## rhombohedral Sr$_3$AlRhO$_6$ (R-3c, No. 167)
ML-r²SCAN results
effective mass of holes: 3.8 m0

## rhombohedral MoB$_6$O$_{12}$ (R-3, No. 148)
ML-r2SCAN+rVV10 results
effective mass of holes: 5.2 m0

## triclinic Na$_2$La$_4$ThSbP$_2$N$_3$ (P1, No. 1)
ML-r2SCAN+rVV10 results
effective mass of holes: 0.72 m0

## monoclinic CsRbNaPaSe$_4$ (P2/m, No. 10)
ML-r2SCAN+rVV10 results
effective mass of holes: 1.76 m0

## hexagonal RbLiCdH$_4$ (P6$_3$, No. 173)
ML-r²SCAN results
effective mass of holes: 2.38 m0

## monoclinic KRbB$_6$Te$_5$O$_5$ (C2/m, No. 12)
ML-r²SCAN results
effective mass of holes: 0.75 m0

## monoclinic La$_2$Mg$_3$H$_3$N$_5$ (C2/m, No. 12)
ML-r²SCAN results
effective mass of holes: 1.49 m0

## Sr2IrNbO6 (Fm-3m)
ML-r²SCAN results
effective mass of holes: 1.65 m0

## tetragonal Li$_2$NbO$_3$ (I-4, No. 82)
ML-r²SCAN results
effective mass of holes: 2.91 m0

## Ba9AlIn2O12F3 (P4/nmm)
ML-r²SCAN results
effective mass of holes: 1.07 m0

## monoclinic Mg$_4$Al$_2$Te$_7$ (C2, No. 5)
ML-r²SCAN results
effective mass of holes: 1.25 m0

## tetragonal SbScO$_4$ (I4$_1$/amd, No. 141)
ML-r²SCAN results
effective mass of holes: 2.73 m0

## monoclinic Li$_3$ErI$_6$ (C2, No. 5)
ML-r2SCAN+rVV10 results
effective mass of holes: 1.25 m0

## monoclinic C$_6$H$_8$Cl$_2$N$_2$Pd (P2/c, No. 13)
ML-r2SCAN+rVV10 results
effective mass of holes: 6.2 m0

## monoclinic Cs$_2$Cd$_3$Br$_8$ (C2/m, No. 12)
ML-r2SCAN+rVV10 results
effective mass of holes: 5.5 m0

## monoclinic Ca$_2$PbBr$_6$ (C2/m, No. 12)
ML-r2SCAN+rVV10 results
effective mass of holes: 1.59 m0

## rhombohedral CaHf(BO$_3$)$_2$ (R-3, No. 148)
ML-r²SCAN results
effective mass of holes: 2.37 m0

## orthorhombic BiHg$_3$O$_2$(SO$_3$)$_2$Cl (Pmmn, No. 59)
ML-r2SCAN+rVV10 results
effective mass of holes: 1.46 m0

## C4H4O6Sn (P212121)
ML-r2SCAN+rVV10 results
effective mass of holes: 5.0 m0

## CeP2S6 (P-6m2)
ML-r2SCAN+rVV10 results
effective mass of holes: 3.4 m0

## monoclinic Ba$_2$SrMg$_3$Te$_6$ (C2/c, No. 15)
ML-r2SCAN+rVV10 results
effective mass of holes: 0.77 m0

## LiAgF6 (P-31c)
ML-r2SCAN+U results
effective mass of holes: 6.4 m0

## orthorhombic Ac$_2$ClF$_5$ (Immm, No. 71)
ML-r²SCAN results
effective mass of holes: 3.8 m0

## monoclinic Cs$_2$CeCdSe$_4$ (P2/m, No. 10)
ML-r2SCAN+rVV10 results
effective mass of holes: 1.20 m0

## Ba2HgBiP (P21/m)
ML-r2SCAN+rVV10 results
effective mass of holes: 0.242 m0

## orthorhombic SrZn$_2$O$_3$ (Pbcm, No. 57)
an ML model of a calculation of effective masses (r2SCAN on HSE06's structure, without spin-orbit coupling) results
average hole effective mass: 2.16 m0

## orthorhombic Hg$_2$Zn$_2$O$_2$(SO$_4$)$_2$·H$_2$O (Pbcm, No. 57)
ML-r²SCAN results
effective mass of holes: 3.4 m0

## tetragonal Mg$_2$SbF (I4$_1$/amd, No. 141)
ML-r²SCAN results
effective mass of holes: 0.44 m0

## Na2LiBe3Sb3 (P63/mmc)
ML-r²SCAN results
effective mass of holes: 0.37 m0

## YBiSrO4 (C2/m)
ML-r²SCAN results
effective mass of holes: 1.42 m0

## monoclinic BeSiS$_3$ (P2$_1$/m, No. 11)
ML-r2SCAN+rVV10 results
effective mass of holes: 1.06 m0

## SrLaYHfO6 (P21)
ML-r²SCAN results
effective mass of holes: 3.8 m0